Surrogate-model predictions

cubic Cr(100) deposited on hexagonal NdGa2(10-12)
functional: estimated r2SCAN+rVV10
work of separation: 2.78 J/m²